A fitted model's guesses for possibly hypothetical materials (not calculations).

[an ML model of a calculation of effective masses (r2SCAN on HSE06's structure, without spin-orbit coupling)] Ca3Ni2TePbO10 (Pbam): mean hole mass = 2.90 mₑ
[ML-r2SCAN+U] Na3VCr2IO8 (P-1): hole mass = 4.1 m_e
[ML-r2SCAN] Sc4O4S3 (Amm2): hole mass = 0.64 m_e
[ML-r2SCAN] ScAg3F6 (P21/c, No. 14): hole mass = 12.3 m_e
[ML-r2SCAN] MnGe2Se4 (I-42m): hole mass = 0.98 m_e
[ML-r2SCAN+rVV10] CdHoNaTe3 (R-3, No. 148): hole mass = 0.58 m_e
[ML-r2SCAN+rVV10] CdRb2CsCl5 (P-421m, No. 113): hole mass = 4.7 m_e
[ML-r2SCAN] titanyl sulfate (C2/c, No. 15): hole mass = 3.6 m_e